Machine-learning estimates, not calculations

formula & symmetry & system & method & result \\
\hline
α-quartz SiO2 & - & As_O substitutional defect and C at a site normally held by O on neighbouring sites & ML-estimated HSE06 & energy lowering upon pairing, As_O(-1) + C_O(-2) → As_O–C_O(-3) -0.55 eV \\
hexagonal GaN & - & first-neighbour pair formed by one Fe atom in an interstitial position and Sr occupying one Ga site & surrogate HSE06 & reaction energy gain for Sr_Ga(-1) + Fe_i(0) → Sr_Ga–Fe_i(-1) 0.33 eV \\
Si-I & - & O at an interstitial site next to Pd at a site normally held by Si & ML-estimated HSE06 & binding energy with pair and constituents neutral 0.57 eV \\
cubic GaAs & - & substitutional Ti on the Ga sublattice next to a vacancy on the Ga site & surrogate HSE06 & binding energy (positive if they attract) (Ti_Ga(0) + v_Ga(-2) → Ti_Ga–v_Ga(-2)) 0.91 eV \\
monoclinic ZrO2 & - & S-on-O substitution directly beside the Sc_Zr substitutional defect & ML-predicted HSE06 & binding energy for S_O(+2) + Sc_Zr(-1) → S_O–Sc_Zr(+1) 0.87 eV \\
beta-Si3N4 & P63/m & Zr replacing a Si atom paired with a H atom at an interstitial site & surrogate HSE06 & binding energy with pair and constituents neutral 0.63 eV \\
beta-Ga2O3 & C2/m & Na on Ga's site next to interstitial Li & ML-estimated HSE06 & binding energy (positive if they attract) (Na_Ga(0) + Li_i(+1) → Na_Ga–Li_i(+1)) 0.59 eV \\
2H-MoS2 & P63/mmc & Ti on Mo's site next to interstitial F & surrogate HSE06 & defect-pair binding energy for Ti_Mo(-2) + F_i(-1) → Ti_Mo–F_i(-3) -0.66 eV \\
monoclinic HfO2 & - & Al on Hf's site next to Re on Hf's site & surrogate HSE06 & fixed-charge binding energy for Al_Hf(-1) + Re_Hf(+1) → Al_Hf–Re_Hf(0) 0.35 eV \\
alpha-Al2O3 & R-3c & complex of Hf at an Al site and I replacing an O atom & estimated HSE06 & complex binding energy, Hf_Al(+1) + I_O(+2) → Hf_Al–I_O(+3) -0.45 eV \\
HfZrO4 & Pc & Ti on the Zr site beside Al on the Zr site, an ordered alloy & surrogate HSE06 & energy released by the reaction Al_Zr(0) + Ti_Zr(+1) → Al_Zr–Ti_Zr(+1) 0.39 eV \\
zinc-blende ZnS & F-43m & Cl atom occupying a S site paired with interstitial K & ML-estimated HSE06 & binding energy at E_F = the valence band's top -0.36 eV \\
hexagonal La2O3 & - & F-on-O substitution immediately neighbouring a single C atom replacing La & surrogate HSE06 & binding energy associated with C_La(-3) + F_O(+1) → C_La–F_O(-2) 0.95 eV \\
wurtzite AlN & - & Be replacing an Al atom beside As replacing a N atom & ML-estimated HSE06 & reaction energy gain for As_N(+3) + Be_Al(0) + h⁺ → As_N–Be_Al(+4) 3.08 eV \\
4H-SiC & P63mc & Ag_C-Mg_Si complex & estimated HSE06 & binding energy for Ag_C(+1) + Mg_Si(0) → Ag_C–Mg_Si(+1) 3 eV \\
zinc-blende SiGe & - & V_Si-Cu_i complex, an ordered alloy & estimated HSE06 & binding energy for v_Si(0) + Cu_i(+1) → v_Si–Cu_i(+1) 1 eV \\
bulk 2H-WS2 & - & Ge on W's site next to Sn on W's site & ML-HSE06 & binding energy (positive if they attract) (Ge_W(-1) + Sn_W(-1) → Ge_W–Sn_W(-2)) -0.1 eV \\
rock-salt MgO & - & C on O's site next to F on O's site & estimated HSE06 & binding energy, neutral complex from neutral partners 3.68 eV \\
zinc-blende InP & F-43m & first-neighbour pair formed by one Ca atom in place of a host In atom and the Ga_P substitutional defect & estimated HSE06 & pair binding energy (Ca_In(-1) + Ga_P(0) → Ca_In–Ga_P(-1)) 0.19 eV \\